Predictions of a model fitted to DFT for real and hypothetical materials (not first-principles results).

According to ML-r2SCAN+rVV10, ZrScIn (space group P-6m2, No. 187) has an estimated electronic band gap of 0.0 eV.
At the ML-r2SCAN+rVV10 level, Rb2NbCl5Br (space group I4mm, No. 107) shows an estimated electronic band gap of 0.4 eV.